Estimated by a model fitted to DFT

## ferroelectric orthorhombic HfO2, Al_Hf-Co_i complex
ML-predicted HSE06 results
pair binding energy (Al_Hf(-1) + Co_i(0) → Al_Hf–Co_i(-1)): 0.65 eV

## quartz-type GeO2, C on O's site next to In on Ge's site
ML-predicted HSE06 results
neutral-state association energy: 2.54 eV

## ZrO2 [P42/nmc], interstitially diffusing Cr with charge +3, tetragonal
surrogate HSE06 results
migration barrier: 2.47 eV

## 3C-SiC, Be_Si substitution paired with a Ge_C substitution
ML-estimated HSE06 results
remark: shallow levels aren't counted
location of ε(+1/0) above the valence band edge: 0.42 eV

## α-GaN, W_Ga substitutional defect as a nearest neighbour of an interstitial Cr atom
ML-estimated HSE06 results
binding energy when E_F lies at the valence band's top: -2.98 eV

## diamond, As_C-Bi_C pair
ML-HSE06 results
remark: shallow levels aren't counted
0/-1 charge-state transition energy above the VBM: 4.78 eV

## zinc-blende InP, Ta_In-Be_i complex
estimated HSE06 results
fixed-charge binding energy for Ta_In(0) + Be_i(+2) + e⁻ → Ta_In–Be_i(+1): 0.56 eV

## α-Al2O3, Y-on-Al substitution next to S substituting for O
ML-predicted HSE06 results
binding energy with the Fermi level at the conduction band's bottom: 0.15 eV

## Si, Mg interstitial [0], diamond-cubic
ML-r2SCAN results
long-range migration barrier: 1.22 eV

## Ga2O3 [C2/m], mobile interstitial N in charge state 0, β-phase
ML-estimated r2SCAN results
migration enthalpy: 1.21 eV

## ZnTe [F-43m], In on Zn's site next to Na on Zn's site
estimated HSE06 results
equilibrium binding energy at the valence band's top: 0.33 eV

## ZrSiO4 [I41/amd], Cl on O's site next to W on Si's site
estimated HSE06 results
charge-neutral pair binding energy: 1.27 eV